formula	space group	method	interband contribution to ε_2 at 1.25 eV
tetragonal LaY4In5	P4/mmm, no. 123	ML-DFT-r2SCAN	42